Estimates from a network trained on simulations for real and hypothetical materials

| formula | space group | case | theory | remark | result |
|---|---|---|---|---|---|
| tetragonal CdZnTe2(112) [zincblende (110)]/tetragonal SrS2(112) | - | - | ML-r2SCAN+rVV10 | this method failed a lab check | work of interfacial separation 0.63 J m⁻² |
| Ti3Au on 3C-SiC(110) | - | - | ML-r2SCAN with HSE06 band edges | this method failed a lab check | Schottky barrier to the conduction band 0.31 eV |
| GaN covered by amorphous Nb0.8Zr0.2O2.4 | - | - | ML-r2SCAN with hybrid band edges | a learned potential made the glass; this method failed a lab check | conduction band offset (insulator relative to the semiconductor) 0.84 eV |
| α-Ga2O3(0001) covered by CuGa2 | - | - | ML-r²SCAN | - | specific interface energy γi 1.00 J m⁻² |
| P63/mmc Ti2AlC(0001) on R-3m Sr2NI(10-14), fit 2 | - | - | ML-r2SCAN+rVV10 with HSE06 band edges | this method failed a lab check | Schottky barrier to the conduction band 0.54 eV |
| Sr3Y12Ti6ZnNi2 | P3m1, trigonal | (0001) surface | ML-r²SCAN | - | WF 2.74 eV |
| Sr5Ge2N6 | P212121, orthorhombic | neutral V(N) center, N-rich | ML-r²SCAN | - | E_form 1.70 eV |
| GdMn6Al4GaC3 | Pnma, orthorhombic | - | ML-r²SCAN | - | bulk elastic modulus 114 GPa |
| C49-TiSi2 on β-Ga2O3(100) | - | - | ML-r2SCAN with HSE06 band edges | this method failed a lab check | Schottky barrier to the conduction band 0.19 eV |
| PbHfO3/CaxPb1−xSnO3 (x = 0.5) heterojunction on a (001) KTaO3 substrate | - | - | an ML model of a dielectric-dependent hybrid + SOC | this method failed a lab check | conduction band offset (second layer relative to the first layer) 0.38 eV |
| Sr2ZrSnO6 | P21/c, monoclinic | temperature: 300 K | ML-r²SCAN | - | isotope-pure lattice thermal conductivity (LTC) 4.4 W m⁻¹ K⁻¹ |
| Mg2SeS | P-4m2, tetragonal | (102) surface | ML-r²SCAN | - | ionisation energy 6.46 eV |